# Properties predicted by machine learning (not calculations)

Formula & Theory & Remark & Electron barrier from the first layer into the second [eV] \\
\hline
InAs0.3125P0.6875/In0.6875Ga0.3125As on GaAs(001) & ML-HSE06+SOC & this method failed a lab check & -0.21 \\
In$_x$Ga$_{1-x}$As (x = 0.5625)–InP heterointerface grown on GaAs(001) & ML-HSE06+SOC & this method failed a lab check & 0.26 \\